ML-r2SCAN meta-GGA gives La12Zn8InGa3 (Fmm2) a ħω_p of 2.11 eV.
ML-r²SCAN+rVV10 predicts that cubic RuAl(110) on top of hexagonal Ru(0001) (remark: this method failed a lab check) has a separation work of 5.46 J/m2.
ML-r²SCAN+rVV10 predicts that Cr(110) on PtSi(210) (remark: this method failed a lab check) has an ideal work of separation (W_sep) of 3.50 J/m2.
ML-HSE06 hybrid DFT predicts that the CsKAs2S4O16(11-20) surface (R3m) (from the bulk band edges) has an ionisation energy of 8.62 eV.
ML-r²SCAN+rVV10 with HSE06 band edges gives hexagonal MoSe2(0001) on tetragonal SrZnF4(001) a valence band offset (film relative to the substrate) of 4.64 eV.
ML-r2SCAN meta-GGA predicts that Ti8Zn2CuAu (Cmc21) has a ħω_p of 2.15 eV.
ML-r2SCAN meta-GGA gives NaSrSm2MgAsO8 (P21) a low-frequency dielectric constant of 17.0.
ML-r2SCAN meta-GGA gives a neutral vacancy on the Ni sublattice in Ti3Ni4 (I4/mmm) (Ni-rich conditions) a ΔE_f of 1.55 eV.
ML-r2SCAN meta-GGA predicts that the (210) surface of LiMgGeSi2N5 (P21) has a γ_surf of 1.94 J/m2.
ML-r²SCAN+rVV10 gives the Tl3Ge3S2(01-11) surface (P-3m1) a γ_surf of 0.49 J/m2.
ML-r2SCAN meta-GGA predicts that Os3Pb in contact with a-HfO2 (remark: a learned potential made the glass) has an ideal work of separation with unrelaxed surfaces of 0.29 J/m2.
an ML model of a dielectric-dependent hybrid + SOC predicts that β-Al0.75In0.5Ga0.75O3/β-Al0.75In0.25GaO3 on β-Al0.25In0.25Ga1.5O3(001) (remark: this method failed a lab check) has a valence band offset (first layer relative to the second layer) of 0.09 eV.
ML-r²SCAN+rVV10 predicts that cubic Ir(100) on top of orthorhombic CaH2(001) (remark: this method failed a lab check) has a separation work of 2.89 J/m2.
ML-HSE06 hybrid DFT gives BaSrSiAlO6 (F-43m) a predicted band gap E_g of 0.00 eV.
ML-RPBE predicts that the FePd6Au(112) surface (P4/mmm) has an O adsorption energy (RPBE) of 0.93 eV.
ML-r2SCAN meta-GGA predicts that Be12Sb4O21 (P31m) has a bulk modulus K of 171 GPa.
ML-r²SCAN+rVV10 gives a-Se45In14As41 (remark: a learned potential made the glass) an E of 24.1 GPa.
ML-r2SCAN meta-GGA gives the RbLiPt2(101) surface (Pnma) a vacuum work function of 2.14 eV.
ML-r²SCAN+U and PBEsol+U predicts that Ag2FeCoO4 (R3m) has a low-frequency dielectric constant of 15.0.
ML-r2SCAN meta-GGA gives the Nb3Ga2/CdS(0001) interface an interfacial energy σ of 0.23 J/m2.
ML-r2SCAN meta-GGA gives the PuGe3(110) surface (Pm-3m) a vacuum work function of 4.07 eV.
ML-r²SCAN+U predicts that Mg3Cr2O7 (Cmc21) has a G-modulus of 95 GPa.
ML-r²SCAN+D3 gives a-Si28Ge5Se53S14 (remark: a learned potential made the glass) a predicted bandgap energy with band tails omitted of 2.29 eV.
ML-r2SCAN meta-GGA gives amorphous 71.8SiO2–24.4B2O3–3.8K2O (mol%) (remark: a learned potential made the glass) a low-frequency dielectric constant of 4.05.